Machine-learning estimates, not calculations

## polar orthorhombic HfO₂ (Pca2₁, No. 29), substitutional F impurity at the O site next to a substitutional Br impurity at the O site
ML-predicted HSE06 results
binding energy E_b (energy cost of separating the pair) for neutral pair from neutral constituents: 1.04 eV

## zinc-blende GaAs (F4̄3m, No. 216), substitutional Sc impurity at the Ga site next to a substitutional Li impurity at the Ga site
surrogate HSE06 results
binding energy E_b (energy cost of separating the pair) for E_F at the VBM: 0.08 eV